Machine-learning estimates for possibly hypothetical materials (not calculations):

1. Cu2In2Te3S [C2], Mg on Cu's site: ML-HSE06 hybrid DFT (remark: further charges may be stable) transition level above valence band (+1/0) 0.99 eV